ML-r²SCAN+rVV10 predicts that Ag$_{2}$BaCrSe$_{4}$ in No. 23 has a bulk modulus of 38.9 GPa.
ML-r²SCAN gives Cu$_{6}$La$_{9}$NaP$_{12}$Sr$_{2}$ in No. 12 a shear modulus of 46.4 GPa.
an ML model of a dielectric-dependent hybrid with spin–orbit coupling predicts that a β-Ga$_{1.5}$Al$_{0.5}$O$_{3}$/β-Al$_{0.5}$In$_{0.25}$Ga$_{1.25}$O$_{3}$ heterostructure on a (010) β-Al$_{0.75}$Ga$_{1.25}$O$_{3}$ substrate (remark: this method failed a lab check) has an electron barrier from the first layer into the second of -0.31 eV.
ML-r²SCAN gives Au$_{5}$Pd$_{6}$Ta in No. 47 a formation energy of -0.24 eV/atom.
ML-r²SCAN with HSE06's shift predicts that 79La$_{2}$O$_{3}$·21In$_{2}$O$_{3}$ glass (remark: a learned potential made the glass; this method failed a lab check) has an estimated Tauc gap of 4.21 eV.
ML-r²SCAN gives CoNiZn2 in Fm-3m a shear modulus of 70 GPa.
ML-r²SCAN predicts that Cr and Si on each other's sites in Cr$_{2}$Si$_{2}$Y in No. 139 (charge: 0) has an energy to exchange two nearby atoms of 2.46 eV.
ML-r²SCAN predicts that Re dissolved in Cu at 500 K has a free energy of segregation to grain boundaries of -0.26 eV.